* K2SnGe in P-42c, #112, temperature: 300: ML-r2SCAN mean lattice thermal conductivity with one isotope of each element at 300 K by the Boltzmann equation in r2SCAN 0.37 W/(m K)
* Mg4Zn6CuSe11 in P-4m2, at 300 K: ML-r2SCAN+rVV10 isotopically pure lattice thermal conductivity 7.1 W/(m K)
* Sr4SiTeSe in I2_12_12_1, #24, temperature: 300: ML-r2SCAN mean lattice thermal conductivity with one isotope of each element at 300 K by the Boltzmann equation in r2SCAN 1.26 W/(m K)
* AlGaAg2Se2S2O16 in C2/m, #12, absolute temperature 300 K: ML-r2SCAN+U isotopically pure lattice thermal conductivity 0.98 W/(m K)
* Mg3CoFeS5 in P1, #1, absolute temperature 300 K: ML-r2SCAN isotopically pure lattice thermal conductivity 6.8 W/(m K)
* Sr2YSc2TlIn2S10 in Cc, #9: ML-r2SCAN+rVV10 mean lattice thermal conductivity with one isotope of each element at 300 K by the Boltzmann equation in r2SCAN 0.73 W/(m K)
* KTm(SO4)2 in P-1, #2, absolute temperature 300 K: ML-r2SCAN isotopically pure lattice thermal conductivity 1.46 W/(m K)
* MgCdSn2P4 in P-1, #2: ML-r2SCAN+rVV10 mean lattice thermal conductivity with one isotope of each element at 300 K by the Boltzmann equation in r2SCAN 12.4 W/(m K)